Crystal, Space group, Case, Theory, Result
MnPtWO6, C2/c, at 300 K, ML-r2SCAN+U, isotopically pure κph 6.7 W/mK
NaSi6N4, Amm2, -, ML-r2SCAN, "isotopically pure average lattice thermal conductivity at 300 K (r2SCAN, BTE) 22.8 W/mK"
OsAsP, Pmn2_1, temperature: 300, ML-r2SCAN, "isotopically pure average lattice thermal conductivity at 300 K (r2SCAN, BTE) 39 W/mK"
Zn4Be3Ca2P6, Cmc2_1, temperature: 300, ML-r2SCAN, "isotopically pure average lattice thermal conductivity at 300 K (r2SCAN, BTE) 3.8 W/mK"
Nb3Ga5GeBi6O26, P-1, temp. 300 K, ML-r2SCAN, isotopically pure κph 1.76 W/mK
SnMgAg2S4, P-42m, -, ML-r2SCAN, "isotopically pure average lattice thermal conductivity at 300 K (r2SCAN, BTE) 1.09 W/mK"
ZnAl2Pa2B2O12, P4bm, temp. 300 K, ML-r2SCAN+U, isotopically pure κph 4.5 W/mK
BiPO4, P2_1/c, -, ML-r2SCAN, "isotopically pure average lattice thermal conductivity at 300 K (r2SCAN, BTE) 1.47 W/mK"